Machine-learning estimates, not calculations

## ZrO2 (space group P42/nmc), W migration by the interstitial mechanism, tetragonal, charge +1
surrogate r2SCAN results
migration barrier: 1.91 eV